# Properties predicted by machine learning for real and hypothetical materials

Calculations on K₃VO₄·3H₂O in R3, #146 with ML-HSE yield a high-frequency dielectric constant of 2.5.

Calculations on RbBrO₃ in R3m, #160 with ML-HSE yield a high-frequency dielectric constant of 2.6.

Calculations on MnTi₇Si₈O₂₈ in P1, #1 with ML-HSE yield a high-frequency dielectric constant of 3.6.

Calculations on CsSmCdS₃ in Cmcm, #63 with ML-HSE yield a high-frequency dielectric constant of 4.4.

With ML-HSEsol, we obtain for SrSn3Te4 in R3m a high-frequency dielectric constant of 22.

Calculations on Rb₄NaPdO₃(NH)(NH₂) in P1̄, #2 with ML-r²SCAN yield an electronic part of the relative permittivity at the r²SCAN level of 3.0.

With ML-HSE, we obtain for Sm7Mn9O28 in Pm a high-frequency dielectric constant of 6.3.

With ML-r2SCAN and HSE06, we obtain for Ca₄Al₆Cd₆B₄O₂₅ in P2₁/c, #14 a high-frequency dielectric constant of 3.1.

With ML-r2SCAN and r2SCAN+rVV10, we obtain for Tl₂SiS₄ in P1̄, #2 a high-frequency dielectric constant of 6.1.

Calculations on SiAsSe in Pnna, #52 with ML-r²SCAN yield an electronic part of the relative permittivity at the r²SCAN level of 7.5.

Calculations on MnO(SO₄) in C2/c, #15 with ML-r2SCAN+U and HSE06 yield a high-frequency dielectric constant of 5.3.

Calculations on NASICON-type BaZr₄(PO₄)₆ with ML-HSE yield a high-frequency dielectric constant of 2.8.

Calculations on SrB₂C₂ in I4/mcm, #140 with ML-r²SCAN yield an electronic part of the relative permittivity at the r²SCAN level of 12.

With ML-r2SCAN+U+rVV10 and HSE06, we obtain for K₂WI₆ in C2/m, #12 a high-frequency dielectric constant of 4.7.

Calculations on MnSe2 in Pa-3 with ML-HSE yield a high-frequency dielectric constant of 8.

Calculations on Tl2Cd2Mg11Sb2F34 in P-1 with ML-r²SCAN yield an electronic part of the relative permittivity at the r²SCAN level of 2.4.

With ML-r2SCAN+U and HSE06, we obtain for BeMnO₂ in Pca2₁, #29 a high-frequency dielectric constant of 3.5.

Calculations on PrP₂ in P2₁/c, #14 with ML-r²SCAN yield a high-frequency dielectric constant of 14.

Calculations on Cs₄BiSbO₅ in P1̄, #2 with ML-r²SCAN yield an electronic part of the relative permittivity at the r²SCAN level of 3.3.

Calculations on Sr₃MgMnSnSe₆ in R3c, #161 with ML-HSE yield a high-frequency dielectric constant of 6.8.

Calculations on HgBeSe₂ in Pmc2₁, #26 with ML-r²SCAN yield a high-frequency dielectric constant of 7.9.

With ML-r²SCAN, we obtain for NbSbO4 in Pnna an electronic part of the relative permittivity at the r²SCAN level of 5.6.

With ML-HSE, we obtain for Bi₂₃GaGe₂O₄₀ in P1, #1 a high-frequency dielectric constant of 5.1.

Calculations on GeBr₃ in P3̄1m, #162 with ML-r²SCAN yield an electronic part of the relative permittivity at the r²SCAN level of 3.7.